crystal & theory & remark & Young's modulus [GPa] \\
\hline
non-crystalline SiO$_{2}$-ZrO$_{2}$ (molar ratio 56:44) & ML-r2SCAN+rVV10 & a learned potential made the glass & 82 \\